Properties predicted by machine learning for materials that may not exist (not first-principles results).

When tetragonal B10H9BrN2 in I41/a is calculated with ML-r²SCAN+rVV10, the effective mass (holes) is 9.9 mₑ.